ML-HSE06 gives Ag1 As1 Se3 (P2_12_12_1) a high-frequency dielectric constant of 7.81.

ML-r²SCAN on a learned potential's paths gives vacancy-mediated Sb self-diffusion in Rh1 Sb2 Sr1 (Pmmm) (path: the easiest) a migration energy barrier of 0.70 eV.

an ML model of a learned potential gives amorphous Mg49Ga25Si19La7 oxide a mass density (ρ) of 3.54 g/cm^3.

ML-HSE06 predicts that V3Ga8H24N6O3F4 (Pna21) has an estimated energy gap of 1.58 eV.

ML-HSE06 gives Ba5V3O12F apatite a high-frequency dielectric constant of 3.13.

an ML model of the study of a defect (r²SCAN, against HSE06's band edges) predicts that P incorporated on the Cr sublattice in Cr2 O3 (Pbcn) (remark: further charges may be stable) has a ΔH_f of the defect at E_F = E_VBM + E_g/2 in its most favorable growth limit of 2.41 eV.

ML-r2SCAN gives a (010) slab of Ag1 O5 Sm1 U1 (Cc) (remark: 4f levels left out) an ionisation energy of 5.83 eV.

ML-r2SCAN predicts that Cu6 Ge4 In3 (P2/m) has a bulk modulus K of 87 GPa.

an ML model of the study of adsorption in HSE06 (starting from r²SCAN's structures) predicts that the (110) surface of TmPd2Sn (Fm-3m) has an adsorption energy E_ads of S at the HSE06 level of -2.27 eV.

an ML model of the study of a defect (r²SCAN, against HSE06's band edges, with one trapped carrier's self-interaction removed) predicts that Cu incorporated on the Ti sublattice in O8 Ti3 Zn2 (P4_332) (remark: further charges may be stable) has a ΔH_f of the defect at E_F = E_VBM + E_g/2 in its most favorable growth limit of 1.62 eV.

ML-r2SCAN gives a (01-12) slab of Ag1 Ca1 La3 Pd3 Sc3 Zn1 (P3m1) a surface energy γ of 0.95 J/m2.

ML-r2SCAN predicts that a single iron impurity atom in fcc Ag has a dissolution energy from the elemental solute of 1.23 eV.